Estimates for ideal, clean interfaces

{"formula": "hexagonal WC(10-10)/rhombohedral KSmS2(10-14) interface", "xc": "ML-r2SCAN+rVV10", "remark": "this method failed a lab check: work of separation", "work of separation per unit area [J/m2]": 0.91}
{"formula": "trigonal Tm2O2S(01-11)/rhombohedral Bi2Te2S(0001) interface", "xc": "ML-r2SCAN+rVV10", "work of separation per unit area [J/m2]": 0.31}
{"formula": "trigonal CaMg2As2(0001)/chalcopyrite-type CuPN2(100) interface", "xc": "ML-r2SCAN+rVV10", "work of separation per unit area [J/m2]": 2.67}
{"formula": "Ni(001) on Cu2O(111) (cuprite structure)", "xc": "ML-r2SCAN+rVV10", "remark": "this method failed a lab check: a work of adhesion's change between two substrates", "interface separation energy [J/m2]": 2.59}
{"formula": "orthorhombic CuTe(001)/wurtz-stannite Cu2MgSiS4(010) interface", "xc": "ML-r2SCAN+rVV10", "remark": "this method failed a lab check: work of separation", "work of separation per unit area [J/m2]": 0.27}
{"formula": "F-43m SiC(100) on P63cm YInO3(10-10)", "xc": "ML-r2SCAN+rVV10", "work of separation per unit area [J/m2]": 4.18}
{"formula": "Sb(0001)–B2O3(01−11) interface", "xc": "ML-r2SCAN+rVV10", "remark": "this method failed a lab check: a work of adhesion's change between two substrates", "interface separation energy [J/m2]": 0.19}
{"formula": "cubic GaAs(111)B/tetragonal BaTe3(100) interface", "xc": "ML-r2SCAN+rVV10", "work of separation per unit area [J/m2]": 0.69}
{"formula": "Fm-3m Pt(100) on Fd-3m YNi2(100)", "xc": "ML-r2SCAN+rVV10", "work of separation per unit area [J/m2]": 4.53}
{"formula": "Fm-3m DyH2(110) on Fm-3m VN(100)", "xc": "ML-r2SCAN+rVV10", "work of separation per unit area [J/m2]": 1.76}
{"formula": "Pb(001)–Si-terminated W5Si3(110) interface", "xc": "ML-r2SCAN+rVV10", "remark": "this method has passed no lab check, and failed one on pairs that react", "interface separation energy [J/m2]": 1.09}
{"formula": "monoclinic MnPS3(001)/rhombohedral Al4C3(0001) interface", "xc": "ML-r2SCAN+rVV10", "work of separation per unit area [J/m2]": 0.49}
{"formula": "monoclinic Gd3BiO3(20-1)/hexagonal PbI2(0001) [4H polytype] interface", "xc": "ML-r2SCAN+rVV10", "work of separation per unit area [J/m2]": 0.81}
{"formula": "L12 NbRh3(110)/C40 NbGe2(10-10) interface", "xc": "ML-r2SCAN+rVV10", "work of separation per unit area [J/m2]": 4.38}
{"formula": "hexagonal La(0001)/cubic ThN(100) interface", "xc": "ML-r2SCAN+rVV10", "work of separation per unit area [J/m2]": 1.97}
{"formula": "C2/m Ni3Sn4(001) on P-3m1 La2O3(0001)", "xc": "ML-r2SCAN+rVV10", "remark": "this method failed a lab check: work of separation", "work of separation per unit area [J/m2]": 0.79}